# A fitted model's guesses for real and hypothetical materials (not calculations)

| Compound | Symmetry | System | Method | Remark | Result |
|---|---|---|---|---|---|
| Nb4InPd | R3 | Pd and In on each other's sites, charge: 0 | ML-DFT (r2SCAN) | - | formation energy of a pair of neighbouring anti-site defects 0.14 eV |
| crystalline CdNb electrode on a-ZrO₂ | - | - | ML-DFT (r2SCAN) | a learned potential made the glass; this method failed a lab check | metal gate effective work function 3.67 eV |
| Sc2W3O12 | Pbcn | N on O's site | ML-hybrid DFT (HSE06) | further charges may be stable | E(0/−) - E_VBM 2.57 eV |
| a-Ca₀.₇Ti₀.₃O₀.₉₅N₀.₂₄ gate dielectric on GaN | - | - | ML-r2SCAN with hybrid band edges | a learned potential made the glass; this method failed a lab check | CBO (insulator relative to the semiconductor) 1.24 eV |
| HfSe₆SnW | P2 | - | ML-r2SCAN+rVV10 | - | plasma frequency ωp 1.06 eV |
| NdRbSe₂ | R-3m | for T = 300 K | ML-r2SCAN+rVV10 | - | isotopically pure lattice thermal conductivity 3.3 W/mK |
| CaSi₂Tc₄ | P4₂/mnm | (110)-oriented surface | ML-BEEF-vdW, on RPBE's structures | - | energy of adsorption Ead of nitrogen at the BEEF-vdW level -0.86 eV |
| ThBeCo2Ir | P4/mbm | - | ML-DFT (r2SCAN) | - | G 50 GPa |
| BGaN₄Sc₂ | C2/m | - | ML-DFT (r2SCAN) | - | estimated band gap Eg 1.51 eV |
| Ir2P on InAs(001) | - | - | ML-r2SCAN with HSE06 band edges | this method failed a lab check | electron Schottky barrier -0.37 eV |
| Ag₆LaSr₂ | P4/mmm | - | ML-DFT (r2SCAN) | - | estimated band gap Eg 0.00 eV |
| Sr2NiSi2 | C2/m | - | ML-DFT (r2SCAN) | - | G 26.6 GPa |